Surrogate-model predictions for real and hypothetical materials:

Calculations on the (110) surface of B2SbP [I-42d] (from the bulk band edges) with ML-r²SCAN yield an ionization potential of 5.0 eV.

Calculations on a (001)-oriented AgCd2GaTe4 surface [I-42m] (from the bulk band edges) with ML-HSE yield an ionization potential of 5.3 eV.

With ML-r²SCAN, we obtain for the (112) surface of Sr2Zn3As2O2 [I4/mmm] (from the bulk band edges) an ionization potential of 3.8 eV.

Calculations on a (100)-oriented Cu2ZnSiTe2S2 surface [Fmm2] (from the bulk band edges) with ML-r²SCAN yield an ionization potential of 4.8 eV.

Calculations on a (102)-oriented BeSiAs2 surface [I-42d] (from the bulk band edges) with ML-r²SCAN yield an ionization potential of 5.3 eV.

Calculations on a (001)-oriented Rb2BaNb3H6F12 surface [P21/m] (from the bulk band edges) with ML-r²SCAN yield an ionization potential of 3.2 eV.

Calculations on a (010)-oriented BaCaMnS3 surface [Pnma] (from the bulk band edges) with ML-r²SCAN yield an ionization potential of 4.7 eV.

Calculations on a (130)-oriented Ba4ZnO5 surface [Imm2] (from the bulk band edges) with ML-r²SCAN yield an ionization potential of 2.8 eV.

Calculations on a (10-10)-oriented Li2VF6 surface [P-31m] (from the bulk band edges) with ML-r²SCAN yield an ionization potential of 6.5 eV.

Calculations on a (01-12)-oriented gallium trichloride surface [R-3c] (from the bulk band edges) with ML-HSE yield an ionization potential of 9.3 eV.

Calculations on a (112)-oriented CsNbTeO6 surface [P4122] (from the bulk band edges) with ML-r2SCAN+U yield an ionization potential of 7.1 eV.

With ML-HSE, we obtain for a (11-23)-oriented yttrium orthoferrite surface [R3c] (from the bulk band edges) an ionization potential of 7.0 eV.